Surrogate-model predictions for materials that may not exist

ML-r2SCAN with HSE06 band edges run on Ca3Ag2Zn2As4 [P-3m1], missing Zn atom (remark: further charges may be stable) finished: transition level above valence band (0/-1) = 0.00 eV
ML-r2SCAN+rVV10 with HSE06 band edges run on BaCr2Te4 [Pmmn], Te on Cr's site (remark: further charges may be stable) finished: transition level above valence band (0/-1) = 0.56 eV
ML-HSE06 run on K3Ag3As2 [R-3m], C at the As position (remark: further charges may be stable) finished: transition level above valence band (0/-1) = 1.04 eV
ML-r2SCAN+rVV10 with HSE06 band edges run on AgGaTe2 [I-42d], Ir on Ga's site (remark: further charges may be stable) finished: transition level above valence band (0/-1) = 0.68 eV
ML-r2SCAN+rVV10 with HSE06 band edges run on BeAl7Cd4Se12 [C2/m], Sb on Se's site (remark: further charges may be stable) finished: transition level above valence band (0/-1) = 0.50 eV
ML-r2SCAN with HSE06 band edges run on MoAs2Te2 [P3m1], Ta on Mo's site (remark: further charges may be stable) finished: transition level above valence band (0/-1) = 0.14 eV
ML-r2SCAN with HSE06 band edges run on LiYbF4 [I41/a], F vacancy (remark: further charges may be stable) finished: transition level above valence band (0/-1) = 6.70 eV
ML-HSE06 run on CsCaP3O9 [Pnma], antisite Cs on the Ca sublattice (remark: further charges may be stable) finished: transition level above valence band (0/-1) = 0.82 eV
ML-r2SCAN+rVV10 with HSE06 band edges run on Ba2GeAs4S10 [P4_2/mbc], Sn at the As position (remark: further charges may be stable) finished: transition level above valence band (0/-1) = 0.82 eV
ML-r2SCAN with HSE06 band edges run on CuVO3 [R-3], Ru at the vanadium position (remark: further charges may be stable) finished: transition level above valence band (0/-1) = 0.76 eV
ML-HSE06 run on V2O5 [Pnma], Si at the vanadium position (remark: further charges may be stable) finished: transition level above valence band (0/-1) = 2.05 eV
ML-r2SCAN with HSE06 band edges run on BaGeSi3O9 [P-6c2], N on O's site (remark: further charges may be stable) finished: transition level above valence band (0/-1) = 2.44 eV
ML-DD-RSH-CAM run on AlSb [P4_2/mnm], missing Sb atom (remark: further charges may be stable) finished: transition level above valence band (0/-1) = 0.99 eV
ML-r2SCAN+rVV10 with HSE06 band edges run on Ba2GaAl3S8 [Pm], K at the Ba position (remark: further charges may be stable) finished: transition level above valence band (0/-1) = 0.89 eV
ML-r2SCAN with HSE06 band edges run on BaNiO3 [P6_3/mmc], F at the O position (remark: further charges may be stable) finished: transition level above valence band (0/-1) = 2.64 eV
ML-HSE06 run on Be3Cu8Sb2Te10 [P-1], Cu on Be's site (remark: further charges may be stable) finished: transition level above valence band (0/-1) = 0.02 eV